Rough figures, taken from calculations and perturbed at random.

When rhombohedral LaSb5O12(10-11) on hexagonal indium nitride (10-10) is treated with approximate r²SCAN+rVV10, the work of separation per unit area is about 0.72 J m⁻².
Q: What is the approximate r²SCAN (VASP, on a learned potential's structure, cutoff ev: 450, mesh ang: 32, semicore: True) ΔE_seg per defect for a (10-13) grain boundary in Ru with P in hole 1? A: about -0.54 eV.
For a system consisting of a vertical zirconium nitride bromide/phosphorene heterostructure of monolayers (remark: this method failed a lab check: barrier for holes), the approximate r²SCAN+rVV10 with HSE06 band edges VBO (phosphorene − ZrNBr) is 1.93 eV.
In the approximate HSE06 + spin-orbit coupling description of the junction between InAlP (In content 68.75%) and InGaAs (In content 18.75%), coherently strained to (001)-oriented GaAs, the CBO (In0.1875Ga0.8125As − In0.6875Al0.3125P) is -0.49 eV.
We report the approximate r²SCAN association energy for B_Si′ + H_i^• -> (B_Si-H_i)^× (positive means attraction) for an interstitial H atom paired with Si-site B in hafnon (HfSiO4) as 1.3 eV.
Method: approximate r²SCAN; property: lowest energy found at a separation of 2.99 Å relative to the nearest-neighbor pair (charge state 0); structure: N-site C paired with B-site C in c-BN; value: about 1.61 eV.
